# Predictions of a model fitted to DFT (not first-principles results)

With ML-r²SCAN+rVV10 and HSE06, we obtain for rhombohedral Na5TlInGaF14 (R-3, no. 148) a high-frequency dielectric constant ε∞ of 2.08.

With ML-HSE06, we obtain for orthorhombic ZnNbF6 (C2221, no. 20) a high-frequency dielectric constant ε∞ of 2.29.

Calculations on monoclinic KYMgMoO6 (P21, no. 4) with ML-HSE06 yield a high-frequency dielectric constant ε∞ of 3.87.

With ML-HSE06, we obtain for orthorhombic BaCuNbS3 (Cmcm, no. 63) a high-frequency dielectric constant ε∞ of 9.9.

With ML-r2SCAN, we obtain for monoclinic C19H17Cl2PPd (Pc, no. 7) a r2SCAN-calculated ε_inf of 3.19.

Calculations on monoclinic SrLaCl5 (P21, no. 4) with ML-HSE06 yield a high-frequency dielectric constant ε∞ of 3.36.

With ML-r2SCAN, we obtain for cubic MoMnO4 (P213, no. 198) a r2SCAN-calculated ε_inf of 3.54.

With ML-HSE06, on the structure from r²SCAN, we obtain for orthorhombic CaHf2O5 (Cmcm, no. 63) an electronic contribution to the relative permittivity at the HSE06 level of 3.38.

Calculations on orthorhombic CuTa2O6 (Cmmm, no. 65) with ML-HSE06 yield a high-frequency dielectric constant ε∞ of 4.88.

Calculations on tetragonal SrPdF4 (I4/mcm, no. 140) with ML-r2SCAN yield a high-frequency dielectric constant ε∞ of 2.64.

With ML-r²SCAN+U+rVV10 and HSE06, we obtain for orthorhombic TaCoIF12 (I222, no. 23) a high-frequency dielectric constant ε∞ of 2.30.

Calculations on monoclinic SbP3O9 (Cc, no. 9) with ML-HSE06 yield a high-frequency dielectric constant ε∞ of 2.72.

Calculations on monoclinic CaPd2S4 (P21/m, no. 11) with ML-HSE06 yield a high-frequency dielectric constant ε∞ of 8.5.

Calculations on ThAuSe2 (P-1) with ML-HSE06 yield a high-frequency dielectric constant ε∞ of 10.2.

Calculations on Sm2O2(SiN2) (P-3m1) with ML-HSE06 yield a high-frequency dielectric constant ε∞ of 4.64.

Calculations on monoclinic FeAsO4 (P21/c, no. 14) with ML-r²SCAN+U and HSE06 yield a high-frequency dielectric constant ε∞ of 3.62.

With ML-HSE06, we obtain for monoclinic NiP2O6 (P21, no. 4) a high-frequency dielectric constant ε∞ of 2.67.

With ML-r2SCAN, we obtain for tetragonal Sn4GePI (I-4, no. 82) a r2SCAN-calculated ε_inf of 15.9.

Calculations on CoAsO4 (I41md) with ML-HSE06 yield a high-frequency dielectric constant ε∞ of 5.24.

Calculations on orthorhombic Cs4AuBr3 (Cmmm, no. 65) with ML-r2SCAN yield a r2SCAN-calculated ε_inf of 2.82.

With ML-HSE06, we obtain for trigonal Sr3Al3TaSi2O14 (P321, no. 150) a high-frequency dielectric constant ε∞ of 2.94.

Calculations on Ba3ZnSb2O9 (P63/mmc) with ML-r²SCANh yield a high-frequency dielectric constant ε∞ of 3.77.

With ML-r2SCAN, we obtain for orthorhombic Na2O (Cmmm, no. 65) a r2SCAN-calculated ε_inf of 2.81.

With ML-r²SCAN+U and HSE06, we obtain for triclinic Li2MnO5 (P-1, no. 2) a high-frequency dielectric constant ε∞ of 3.57.